Neural-network predictions for possibly hypothetical materials (not first-principles results)

Formula, Symmetry, Case, Method, Work function [eV]
B2Cr2Si(221) surface, P4/mbm, -, ML-r²SCAN, 4.71
CaPtZn2, Pnma, (101) surface, ML-r²SCAN, 2.85
LaPtZn3(001) surface, Cmcm, -, ML-r²SCAN, 3.73
As2CdKMn(001) surface, Pnma, -, ML-r²SCAN, 3.27